Surrogate-model predictions

Compound & Method & Remark & Result \\
\hline
Sr(001) on CaCO3(10−14) (calcite structure) & ML-estimated r²SCAN+rVV10 & this method failed a lab check: a work of adhesion's change between two substrates & separation work 0.5 J/m2 \\
SrTl(111) [Pm-3m] on a Ca$_{4}$Bi$_{2}$O(001) [I4/mmm] substrate & ML-estimated r²SCAN+rVV10 & this method failed a lab check: work of separation & ideal work of separation (W$_{sep}$) 0.9 J/m2 \\
film of La(001) on Ni$_{2}$B(101) (CuAl2 type) & ML-estimated r²SCAN+rVV10 & this method has passed no lab check, and failed one on pairs that react & separation work 3.5 J/m2 \\
R-3 Mo3Te4(10-11) on Fm-3m Al(111) & ML-estimated r²SCAN+rVV10 & - & ideal work of separation (W$_{sep}$) 0.9 J/m2 \\
NaCl(110) [Fm-3m] on a Sr$_{3}$SiO(001) [Pnma] substrate & ML-estimated r²SCAN+rVV10 & - & ideal work of separation (W$_{sep}$) 0.6 J/m2 \\
SrAg$_{5}$(10-10) [P6/mmm] on a BaHCl(001) [P4/nmm] substrate & ML-estimated r²SCAN+rVV10 & this method failed a lab check: work of separation & ideal work of separation (W$_{sep}$) 0.5 J/m2 \\
Ta$_{2}$N(10-10) [P-31m] on a TiS$_{3}$(10-1) [P2$_{1}$/m] substrate & ML-estimated r²SCAN+rVV10 & this method failed a lab check: work of separation & ideal work of separation (W$_{sep}$) 2.6 J/m2 \\
LaPt$_{2}$(111) [Fd-3m] on a Zr$_{3}$O(0001) [R-3c] substrate & ML-estimated r²SCAN+rVV10 & - & ideal work of separation (W$_{sep}$) 3.4 J/m2 \\
SrRuO$_{3}$(010) [Pnma] on a Cu$_{2}$ZnGeSe$_{4}$(001) [I-42m] substrate & ML-estimated r²SCAN+rVV10 & this method failed a lab check: work of separation & ideal work of separation (W$_{sep}$) 1.3 J/m2 \\
Ir(111) on W2C(111) (ζ-Fe2N structure) & ML-estimated r²SCAN+rVV10 & this method has passed no lab check, and failed one on pairs that react & separation work 4.4 J/m2 \\
Nb$_{3}$B$_{4}$(101) [Immm] on a Fe(110) [Im-3m] substrate & ML-estimated r²SCAN+rVV10 & - & ideal work of separation (W$_{sep}$) 4.4 J/m2 \\
Hf(10-10) [P6$_{3}$/mmc] on an InSe(0001) [R3m] substrate & ML-estimated r²SCAN+rVV10 & this method failed a lab check: work of separation & ideal work of separation (W$_{sep}$) 2.3 J/m2 \\
MgAg(110) [Pm-3m] on a BeS(100) [F-43m] substrate & ML-estimated r²SCAN+rVV10 & this method failed a lab check: work of separation & ideal work of separation (W$_{sep}$) 1.1 J/m2 \\
Rh$_{2}$P(111) [Fm-3m] on a PaAs$_{2}$(001) [P4/nmm] substrate & ML-estimated r²SCAN+rVV10 & - & ideal work of separation (W$_{sep}$) 2.1 J/m2 \\
NdPt$_{2}$(100) [Fd-3m] on an InTe(100) [Fm-3m] substrate & ML-estimated r²SCAN+rVV10 & - & ideal work of separation (W$_{sep}$) 1.8 J/m2 \\
film of Ca(111) on MoB$_{2}$(01−12) (rhombohedral MoB$_{2}$ type) & ML-estimated r²SCAN+rVV10 & this method has passed no lab check, and failed one on pairs that react & separation work 2.4 J/m2 \\
Be(0001) [P6$_{3}$/mmc] on a Pd$_{2}$Si(0001) [P-62m] substrate & ML-estimated r²SCAN+rVV10 & - & ideal work of separation (W$_{sep}$) 3.1 J/m2 \\
F-43m BP(110) on P21/m HfSe3(001) & ML-estimated r²SCAN+rVV10 & - & ideal work of separation (W$_{sep}$) 0.2 J/m2 \\
Nb$_{3}$Si(100) [P4$_{2}$/n] on a BiGaO$_{3}$(010) [Pcca] substrate & ML-estimated r²SCAN+rVV10 & this method failed a lab check: work of separation & ideal work of separation (W$_{sep}$) 1.7 J/m2 \\
CaCl$_{2}$(010) [Pnnm] on an AlInAs$_{2}$(100) [P-4m2] [zincblende (110)] substrate & ML-estimated r²SCAN+rVV10 & - & ideal work of separation (W$_{sep}$) 1 J/m2 \\
Pt(110) [Fm-3m] on a Ti(0001) [P6$_{3}$/mmc] substrate & ML-estimated r²SCAN+rVV10 & - & ideal work of separation (W$_{sep}$) 6.5 J/m2 \\
TiAl(001) [P4/mmm] on a CsO(010) [Immm] substrate & ML-estimated r²SCAN+rVV10 & this method failed a lab check: work of separation & ideal work of separation (W$_{sep}$) 2.5 J/m2 \\
TbMg(110) [Pm-3m] on a PtSe$_{2}$(0001) [P-3m1] substrate & ML-estimated r²SCAN+rVV10 & - & ideal work of separation (W$_{sep}$) 2 J/m2 \\
HfRu(110) [Pm-3m] on an YZn(110) [Pm-3m] substrate & ML-estimated r²SCAN+rVV10 & - & ideal work of separation (W$_{sep}$) 3.1 J/m2 \\
ZrSi$_{2}$(010) [Cmcm] on a TaN(10-11) [P-62m] substrate & ML-estimated r²SCAN+rVV10 & - & ideal work of separation (W$_{sep}$) 3.5 J/m2 \\
Nb$_{3}$B$_{4}$(001) [Immm] on a FeNi(001) [P4/mmm] substrate & ML-estimated r²SCAN+rVV10 & - & ideal work of separation (W$_{sep}$) 4.2 J/m2 \\
ScPt$_{3}$(100) [Pm-3m] on a Co$_{2}$FeAl(100) [Fm-3m] substrate & ML-estimated r²SCAN+rVV10 & - & ideal work of separation (W$_{sep}$) 5.2 J/m2 \\
Ta(111) [Im-3m] on a Zn$_{3}$Mo$_{2}$O$_{9}$(001) [P2$_{1}$/m] substrate & ML-estimated r²SCAN+rVV10 & this method failed a lab check: work of separation & ideal work of separation (W$_{sep}$) 3 J/m2 \\
ZrO$_{2}$(111) [Fm-3m] on a 4H SiC(0001)A substrate & ML-estimated r²SCAN+rVV10 & - & ideal work of separation (W$_{sep}$) 3.1 J/m2 \\
Pm-3m RbGeI3(100) on Fm-3m SrS(100) & ML-estimated r²SCAN+rVV10 & - & ideal work of separation (W$_{sep}$) 0.3 J/m2 \\
Cd(0001) on WC-ended W2C(110) (ζ-Fe2N structure) & ML-estimated r²SCAN+rVV10 & this method has passed no lab check, and failed one on pairs that react & separation work 2.1 J/m2 \\
film of La(001) on B$_{2}$O$_{3}$(01−11) (trigonal boria type) & ML-estimated r²SCAN+rVV10 & this method failed a lab check: a work of adhesion's change between two substrates & separation work 0.9 J/m2 \\